TaRh6Ge (tantalum rhodium germanide) (space group P4/mmm) / ML-r2SCAN / optical dielectric constant (real part, 633 nm): 8
LaGeRh2B (space group P4/mmm) / ML-r2SCAN / optical dielectric constant (real part, 633 nm): 5
Pt-Ag compound Pt4Ag (space group Immm) / ML-r2SCAN / optical dielectric constant (real part, 633 nm): -20
La-Sc-Ag compound LaScAg (space group P-62m) / ML-r2SCAN / optical dielectric constant (real part, 633 nm): -7
Sr-Pt-Al compound Sr2Pt3Al9 (space group Cmcm) / ML-r2SCAN / optical dielectric constant (real part, 633 nm): 15
ErFeGe (erbium iron germanide) (space group Pnma) / ML-r2SCAN / optical dielectric constant (real part, 633 nm): 4
Ag5Ga2P2 (silver gallium phosphide) (space group P-1) / ML-r2SCAN / optical dielectric constant (real part, 633 nm): 1
Sr2CaHf3Pt2Au2 (space group R-3m) / ML-r2SCAN / optical dielectric constant (real part, 633 nm): 0
Y3Mg10Fe3Ir2Pd12 (space group P4/mmm) / ML-r2SCAN / optical dielectric constant (real part, 633 nm): -7
Rb4Ag3Cl10 (space group I4/mmm) / ML-r²SCAN+rVV10 / optical dielectric constant (real part, 633 nm): 0
La-Ga-Ag compound La2GaAg (space group P63/mmc) / ML-r2SCAN / optical dielectric constant (real part, 633 nm): -5
U3Ti2Co3Ni5Ir2 (space group I-43m) / ML-r2SCAN / optical dielectric constant (real part, 633 nm): 4
V-Co-Ru-Au compound VCoRuAu (space group F-43m) / ML-r2SCAN / optical dielectric constant (real part, 633 nm): -3
CaZn2S (calcium zinc sulfide) (space group Pnma) / ML-r2SCAN / optical dielectric constant (real part, 633 nm): 3
NaTaTe4 (sodium tantalum telluride) (space group C2/m) / ML-r²SCAN+rVV10 / optical dielectric constant (real part, 633 nm): 5
HfMg2ScTa2 (space group P-6m2) / ML-r2SCAN / optical dielectric constant (real part, 633 nm): -3
PdVSe4 (palladium vanadium selenide) (space group P63/mmc) / ML-r2SCAN / optical dielectric constant (real part, 633 nm): 5
Mg2TlSn2F12 (magnesium thallium tin fluoride) (space group P42/mnm) / ML-r2SCAN / optical dielectric constant (real part, 633 nm): 1
K3Ti8VGa3Ni9 (space group R-3m) / ML-r2SCAN / optical dielectric constant (real part, 633 nm): 5
AgLiTe3 (silver lithium telluride) (space group P21/m) / ML-r²SCAN+rVV10 / optical dielectric constant (real part, 633 nm): -2
Ta-Mn-Zn-W compound Ta2MnZn2W (space group P6322) / ML-r2SCAN / optical dielectric constant (real part, 633 nm): 4
Mg-Rh-Au compound Mg3Rh2Au (space group P4/mmm) / ML-r2SCAN / optical dielectric constant (real part, 633 nm): -12
AuZn2 (space group I4/mcm) / ML-r2SCAN / optical dielectric constant (real part, 633 nm): -19
Mg2NiRuGe2 (magnesium nickel ruthenium germanide) (space group P-4m2) / ML-r2SCAN / optical dielectric constant (real part, 633 nm): -3